Approximate values from a learned model.

We ran ML-r2SCAN+U+rVV10 on V2HfF8(1 0 0) [C2/m] and found that its ionization potential (IP) is 4.74 eV.

We ran ML-r2SCAN+rVV10 on Pd3As2S6(2-1-13) [R3] and found that its ionization potential (IP) is 5.59 eV.

We ran ML-DFT (r2SCAN) on the (111) surface of NiAlCr4S8 [F-43m] and found that its ionization potential (IP) is 4.98 eV.

When Y2C2O7(1 1 0) [I212121] is calculated with ML-DFT (r2SCAN), the ionization potential (IP) is 6.85 eV.

We ran ML-DFT (r2SCAN) on Hf2ON2(1 1 0) [I4/mmm] and found that its ionization potential (IP) is 5.16 eV.

When the (001) surface of Ac2ZrS5 [C2/m] is calculated with ML-r2SCAN+rVV10, the ionization potential (IP) is 5.57 eV.

We ran ML-r2SCAN+U on the (01-12) surface of MnZr(BO3)2 [R-3] and found that its ionization potential (IP) is 6.94 eV.

We ran ML-DFT (r2SCAN) on the (211) surface of Sr2PbTiO6 [Fm-3m] and found that its ionization potential (IP) is 5.87 eV.

We ran ML-r2SCAN+rVV10 on the (100) surface of V3In2BS6O24 [P21/c] and found that its ionization potential (IP) is 6.21 eV.

When the (010) surface of Cs2W2O7 [P21/c] is calculated with ML-DFT (r2SCAN), the ionization potential (IP) is 4.68 eV.

When the (101) surface of Sc(TeO3)F [Pnna] is calculated with ML-DFT (r2SCAN), the ionization potential (IP) is 6.53 eV.

We ran ML-DFT (r2SCAN) on Mg9CuO10(1 0 -1) [C2/m] and found that its ionization potential (IP) is 4.37 eV.

We ran ML-r2SCAN+rVV10 on CrO4H2(0 0 1) [Pbca] and found that its ionization potential (IP) is 8.15 eV.

When AlPSe2S2(1 3 -1) [C2] is calculated with ML-r2SCAN+rVV10, the ionization potential (IP) is 6.13 eV.

We ran ML-r2SCAN+rVV10 on the (001) surface of Li2ZnGeTe4 [I-42m] and found that its ionization potential (IP) is 4.39 eV.

When ScNa2KBr6(01-12) [R3] is calculated with ML-r2SCAN+rVV10, the ionization potential (IP) is 6.85 eV.

When ZrRh2Sr4O9(10-10) [P321] is calculated with ML-DFT (r2SCAN), the ionization potential (IP) is 3.19 eV.

When Rb2Ge2O5(0 1 0) [P21/c] is calculated with ML-DFT (r2SCAN), the ionization potential (IP) is 4.85 eV.

When Hf3Ir2AsGaSb2(0 1 0) [Imm2] is calculated with ML-DFT (PBEsol), the ionization potential (IP) is 4.22 eV.

We ran ML-r2SCAN+rVV10 on Bi3CaNaTe6(0 0 1) [C2] and found that its ionization potential (IP) is 4.55 eV.

When the (100) surface of Ba12Be4Hg3Te10As6 [I-42d] is calculated with ML-DFT (r2SCAN), the ionization potential (IP) is 4.00 eV.

When SnLa2O5(1 0 0) [C2/c] is calculated with ML-r2SCAN+rVV10, the ionization potential (IP) is 5.22 eV.

When GeO(1 0 0) [Fm-3m] is calculated with ML-DFT (PBEsol), the ionization potential (IP) is 4.58 eV.

We ran ML-DFT (r2SCAN) on Al2Cu2O5(0 1 0) [P2/c] and found that its ionization potential (IP) is 5.63 eV.

When Al4AuN5(1 0 -3) [P21] is calculated with ML-r2SCAN+rVV10, the ionization potential (IP) is 5.45 eV.

When HfSrS3(1 0 0) [Pnma] is calculated with ML-r2SCAN+rVV10, the ionization potential (IP) is 6.39 eV.

When DySCl(0 0 1) [Pmmn] is calculated with ML-r2SCAN+rVV10 (remark: 4f levels left out), the ionization potential (IP) is 7.19 eV.

We ran ML-r2SCAN+rVV10 on the (110) surface of Ba3BN3 [P4/mmm] and found that its ionization potential (IP) is 2.06 eV.

We ran ML-DFT (r2SCAN) on V10Ti3O16(10-11) [R-3m] and found that its ionization potential (IP) is 3.00 eV.

We ran ML-DFT (r2SCAN) on LaGaO3(1 0 -1) [P2/c] and found that its ionization potential (IP) is 6.10 eV.

We ran ML-r2SCAN+rVV10 on MgGeSe2(0001) [P-3m1] and found that its ionization potential (IP) is 4.85 eV.

When the (102) surface of BiTaW2O10 [Amm2] is calculated with ML-DFT (r2SCAN), the ionization potential (IP) is 7.46 eV.